Estimated by a model fitted to DFT

## monoclinic HfO2 in P21/c, Nb on Hf's site next to Se on O's site
ML-predicted DFT-HSE06 results
complex binding energy ((Nb_Hf–Se_O)[+3] from Nb_Hf[+1] + Se_O[+2], isolated defects minus complex): -0.22 eV